Crystal & Symmetry & Functional & L* \\
\hline
Hf3TaSi4 & P2/m & ML-r2SCAN & 75.4 \\